Estimated by a model fitted to DFT

{"compound": "wurtzite AlN", "space_group": "P63mc", "system": "complex of an In atom occupying an Al site and Ti replacing an Al atom", "method": "ML-HSE06", "binding energy (positive if they attract) (between neutral defects) [eV]": 0.03}
{"compound": "4H-SiC", "system": "sodium substituting for silicon next to interstitial carbon", "method": "ML-predicted HSE06", "neutral binding energy [eV]": 3.91}
{"compound": "rutile GeO2", "system": "Li interstitial immediately neighbouring the La-on-Ge substitution", "method": "estimated HSE06", "binding energy (positive if they attract) (La_Ge(-1) + Li_i(+1) → La_Ge–Li_i(0)) [eV]": 0.59}
{"compound": "fluorite CeO2", "system": "Ag on the Ce site paired with F on the O site", "method": "surrogate HSE06", "charge-conserving binding energy for Ag_Ce(-3) + F_O(+1) → Ag_Ce–F_O(-2) [eV]": 0.84}
{"compound": "h-BN", "system": "Sc-on-B substitution with an extra O atom between lattice sites as its nearest neighbour", "method": "ML-HSE06", "energy lowering upon pairing, Sc_B(0) + O_i(+1) → Sc_B–O_i(+1) [eV]": 1.71}
{"compound": "wurtzite GaN", "space_group": "P63mc", "system": "nearest-neighbor pair of a Hf atom occupying a Ga site and a F atom occupying a N site", "method": "ML-predicted HSE06", "binding energy for F_N(+2) + Hf_Ga(+1) → F_N–Hf_Ga(+3) [eV]": -1.07}
{"compound": "monoclinic HfO2", "space_group": "P21/c", "system": "Re on Hf's site next to Si on Hf's site", "method": "ML-predicted HSE06", "fixed-charge binding energy (q = -2) [eV]": 0.16}
{"compound": "HfSiO4", "space_group": "I41/amd", "system": "complex of La in place of one Si atom and an O vacancy", "method": "ML-HSE06", "binding energy (positive if they attract) (La_Si(-1) + v_O(-2) → La_Si–v_O(-3)) [eV]": 0.54}
{"compound": "bixbyite In2O3", "space_group": "Ia-3", "system": "Sr-on-In substitution with Lu on the In sublattice as its nearest neighbour", "method": "ML-estimated HSE06", "binding energy (positive if they attract) (Lu_In(0) + Sr_In(-1) → Lu_In–Sr_In(-1)) [eV]": 0.02}
{"compound": "zinc-blende GaAs", "space_group": "F-43m", "system": "nearest-neighbour configuration of the Si_Ga substitutional defect and N at an interstitial site", "method": "estimated HSE06", "binding energy with pair and constituents neutral [eV]": 1.61}
{"compound": "Si-I", "system": "1NN complex of one Cl atom in an interstitial position with the Ni_i defect", "method": "ML-predicted HSE06", "complex binding energy with E_F at mid-gap [eV]": 0.27}
{"compound": "β-Ga2O3", "system": "complex of W substituting for Ga and Fe substituting for Ga at nearest-neighbour separation", "method": "surrogate HSE06", "binding energy for all-neutral constituents [eV]": 0.25}
{"compound": "HfZrO4", "space_group": "Pc", "system": "nearest-neighbor pair of a Fe_Hf substitution and F at an O site, an ordered alloy", "method": "surrogate HSE06", "binding energy (positive if they attract) (Fermi level at the conduction band's bottom) [eV]": 0.41}
{"compound": "hexagonal La2O3", "system": "nearest-neighbor pair of a Mn_i interstitial and Zr substituting for La", "method": "ML-predicted HSE06", "reaction energy gain for Zr_La(+1) + Mn_i(+3) → Zr_La–Mn_i(+4) [eV]": 0.38}
{"compound": "m-ZrO2", "system": "N replacing an O atom next to substitutional P on the O sublattice", "method": "estimated HSE06", "binding energy (Fermi level at the conduction band's bottom) [eV]": -0.12}
{"compound": "zinc-blende ZnS", "space_group": "F-43m", "system": "Hf on Zn's site next to Re on Zn's site", "method": "estimated HSE06", "binding energy with the Fermi level at the conduction band's bottom [eV]": 0.27}